Machine-learning estimates, not calculations

When a Ti6O (0001)/SmRh (111) junction is calculated with estimated r²SCAN+rVV10, the ideal work of separation is 3.9 J/m².